Surrogate-model predictions for possibly hypothetical materials:

Calculations on Mg3GeF8 (space group P-62m) with ML-HSE06 yield an estimated smallest direct gap of 6.29 eV. With ML-HSE06, we obtain for Au2PoBr6 (space group R-3) an estimated smallest direct gap of 2.65 eV. Calculations on Ra2Sn3MoF17 (space group No. 15) with ML-r2SCAN+U yield an estimated smallest direct gap of 2.96 eV. Calculations on NaAuF4 (sodium tetrafluoroaurate) (space group No. 140) with ML-r2SCAN yield an estimated smallest direct gap of 2.67 eV. With ML-HSE06, we obtain for CsBaZr2F11 (space group No. 87) an estimated smallest direct gap of 8.60 eV. Calculations on Ni3Nb(PO4)4 (space group No. 6) with ML-HSE06 yield an estimated smallest direct gap of 1.15 eV. Calculations on CdNiOS (space group No. 186) with ML-r2SCAN yield an estimated smallest direct gap of 0.90 eV. With ML-HSE06, we obtain for C10H9BrN2O (space group No. 2) an estimated smallest direct gap of 4.05 eV. With ML-PBEsol, we obtain for CaHf2O5 (space group No. 59) an estimated smallest direct gap of 3.92 eV. Calculations on MgSnCaS4 (space group P4122) with ML-r2SCAN yield an estimated smallest direct gap of 1.55 eV. Calculations on CaNb2O3(PO4)2 (space group No. 166) with ML-r2SCAN yield an estimated smallest direct gap of 2.58 eV. Calculations on Gd5O2NS4 (space group No. 11) with ML-HSE06+D3 yield an estimated smallest direct gap of 2.58 eV. Calculations on Cs6CrSn8 (space group No. 42) with ML-HSE06 yield an estimated smallest direct gap of 1.11 eV. With ML-GW (G0W0 from r2SCAN), we obtain for Tl3VO4 (thallium(I) orthovanadate) (space group No. 173) an estimated smallest direct gap of 4.23 eV. With ML-HSE06, we obtain for MgZrSe3 (space group Cmc21) an estimated smallest direct gap of 1.82 eV. Calculations on Ge3As2S6 (space group No. 147) with ML-r2SCAN+rVV10 yield an estimated smallest direct gap of 1.23 eV.